β-(Al0.25Ga0.75)2O3/β-Al0.5In0.5GaO3 heterostructure, pseudomorphic on β-Al0.5Ga1.5O3(010) / an ML model of a dielectric-dependent hybrid+SOC (remark: this method failed a lab check) / ΔEv (β-Al0.5Ga1.5O3 relative to β-Al0.5In0.5GaO3) -0.19 eV